Calculated results with some random noise added

The Ge_Si-V_Si pair in β-Si3N4 (P63/m) was studied in approximate HSE06 (remark: Ge_Si–v_Si(-4) may not be converged; Ge_Si–v_Si can rearrange into a lower defect), where its -2/-4 ionization level above the VBM equals 2.62 eV.

A complex of beryllium substituting for gallium and a missing gallium atom in wurtzite GaN (P63mc) was studied in approximate HSE06 (remark: Be_Ga–v_Ga(0) can rearrange into a lower defect; Be_Ga–v_Ga can rearrange into a lower defect), where its location of ε(0/-1) above the valence band edge equals 1.08 eV.